Estimates for ideal, clean interfaces

crystal & functional & remark & result \\
\hline
rhombohedral TlBiS2(0001) grown on fluorite-type HgF2(111) & ML-r²SCAN+rVV10 & - & separation work 0.59 J/m2 \\
P63/mmc TaS2(0001) on P6/mmm ThNi2(10-10) & ML-r²SCAN+rVV10 & - & separation work 2.64 J/m2 \\
Fm-3m YSb(100) on Fm-3m PtIn2(110) & ML-r²SCAN+rVV10 & - & separation work 1.17 J/m2 \\
R-3m Ba3P2O8(0001) on Pcca BiGaO3(010) & ML-r²SCAN+rVV10 & - & separation work 0.6 J/m2 \\
Pm-3m Ni3Si(110) on P-4m2 InGaAs2(100) [zincblende (110)] & ML-r²SCAN+rVV10 & this method failed a lab check: work of separation & separation work 3 J/m2 \\
cubic ScPd3(100) grown on tetragonal PtS(101) & ML-r²SCAN+rVV10 & this method failed a lab check: work of separation & separation work 2.67 J/m2 \\
cubic RuAl(111) grown on trigonal MgBe2N2(0001) & ML-r²SCAN+rVV10 & this method failed a lab check: work of separation & separation work 1.87 J/m2 \\
bcc Ta(110) grown on tetragonal Ta4N5(100) & ML-r²SCAN+rVV10 & - & separation work 4.03 J/m2 \\
P4/nmm Ta2Se(001) on P63/mmc Os(0001) & ML-r²SCAN+rVV10 & - & separation work 1.46 J/m2 \\
orthorhombic PdSi(111) grown on orthorhombic Y4C5(010) & ML-r²SCAN+rVV10 & - & separation work 3.24 J/m2 \\
cubic PdCu3(110) grown on tetragonal BaWO4(101) & ML-r²SCAN+rVV10 & this method failed a lab check: work of separation & separation work 0.79 J/m2 \\
rhombohedral Ni3C(11-23) grown on AlB2-type ThNi2(0001) & ML-r²SCAN+rVV10 & - & separation work 4.3 J/m2 \\
cubic CsPbCl3(100) grown on cubic ZnS(100) & ML-r²SCAN+rVV10 & - & separation work 0.7 J/m2 \\
tetragonal Ta4N5(100) grown on bcc V(100) & ML-r²SCAN+rVV10 & - & separation work 4.75 J/m2 \\
hexagonal PdTe(10-10) grown on cubic HfC(100) & ML-r²SCAN+rVV10 & - & separation work 0.9 J/m2 \\
cubic K2Pt(111) grown on cubic BP(111)B & ML-r²SCAN+rVV10 & - & separation work 1.45 J/m2 \\
β-Mo2N(001) grown on tetragonal SrTiN2(001) & ML-r²SCAN+rVV10 & this method failed a lab check: work of separation & separation work 1.23 J/m2 \\
1T-PtTe2(0001) grown on orthorhombic BaCu2Se2(101) & ML-r²SCAN+rVV10 & this method failed a lab check: work of separation & separation work 0.45 J/m2 \\
monoclinic Nb6C5(11-1) grown on cubic ZnS(110) & ML-r²SCAN+rVV10 & this method failed a lab check: work of separation & separation work 2.02 J/m2 \\
cubic ScNiBi(110) grown on orthorhombic Zn2SnO4(010) [spinel (110)] & ML-r²SCAN+rVV10 & - & separation work 2.61 J/m2 \\
hexagonal Zr(0001) grown on tetragonal MoO2(100) & ML-r²SCAN+rVV10 & - & separation work 3.97 J/m2 \\
cubic Pd3Sn(111) grown on hexagonal Tc(10-11) & ML-r²SCAN+rVV10 & - & separation work 4.28 J/m2 \\
Fd-3m Si(100) on Pnma La2TiO5(001) & ML-r²SCAN+rVV10 & - & separation work 1.96 J/m2 \\
tetragonal Mo3B2(110) grown on hexagonal Co(10-10) & ML-r²SCAN+rVV10 & - & separation work 5.28 J/m2 \\
P-3m1 MgBe2N2(10-11) on P4/nmm LaCuOS(001) & ML-r²SCAN+rVV10 & - & separation work 1.08 J/m2 \\
eulytite-type Bi4Ge3O12(110) grown on cubic Ge(111) & ML-r²SCAN+rVV10 & - & separation work 1.37 J/m2 \\
cubic GaAs(100) grown on cubic C(100) & ML-r²SCAN+rVV10 & - & separation work 3.6 J/m2 \\
orthorhombic ScGe(010) grown on hexagonal TaSi2(10-10) & ML-r²SCAN+rVV10 & - & separation work 2.52 J/m2 \\
hexagonal Dy(0001) grown on hexagonal Ru7B3(11-20) & ML-r²SCAN+rVV10 & - & separation work 4.6 J/m2 \\
YAlO3(100)–Cr(110) interface & ML-r²SCAN+rVV10 & this method failed a lab check: a work of adhesion's change between two substrates & ideal work of separation (W_sep) 2.11 J/m2 \\
Fddd TiGe2(010) on Fm-3m ThN(111) & ML-r²SCAN+rVV10 & - & separation work 2.67 J/m2 \\
hexagonal ZrNi3(10-10) grown on rhombohedral TiNb3O6(10-11) & ML-r²SCAN+rVV10 & this method failed a lab check: work of separation & separation work 1.67 J/m2 \\